Task: estimate the ML-DFT (r2SCAN) result for a neutral missing selenium atom in Pd₇Se₂ (No. 14) (Se-rich limit).
Answer: formation enthalpy 2.0 eV

Task: estimate the ML-r2SCAN+rVV10 result for amorphous Si₀.₇₉Lu₀.₂₁O₀.₄₂N₀.₉₈ (remark: a learned potential made the glass).
Answer: formation energy -1.8 eV per atom

Task: estimate the ML-r2SCAN+rVV10 result for amorphous C55N20Si15H10 at 2.887 g/cm³ (remark: a learned potential made the glass).
Answer: formation energy 0.0 eV per atom

Task: estimate the ML-DFT (r2SCAN) result for Ge₄MnY₃ (No. 146).
Answer: estimated band gap 0.0 eV